At the ML-r2SCAN level, BaSrTiGeO6 [F-43m] shows a G of 117 GPa.
At the ML-HSE06 level, AgMgAlF6 [P-31c] shows a predicted band gap Eg of 5.1 eV.
At the ML-r2SCAN with HSE06 band edges level, TiPt3 deposited on silicon (100), with Te segregated at the interface (remark: this method failed a lab check) shows a φBn of 0.4 eV.
According to ML-r2SCAN, the Ca2Pt2Pb (3 1 -1) surface [C2/c] has a WF of 3.4 eV.
According to ML-r2SCAN+U, Rh3Al5O12 [C2/m] has a hole mass of 5 mₑ.
At the ML model of a dielectric-dependent hybrid+SOC level, the bismuth scandate/potassium niobate heterojunction, coherently strained to (001)-oriented SrTiO3 (remark: this method failed a lab check) shows a valence band offset (BiScO3 relative to KNbO3) of 0.9 eV.
According to ML-r2SCAN, Cr2O4F [P4/n] has an electron effective mass of 5 mₑ.
At the ML-r2SCAN with HSE06 band edges level, C on O's site in Y2Mo4O15 [P21/c] (remark: further charges may be stable) shows a transition level ε(0/−) measured from the VBM of 3.7 eV.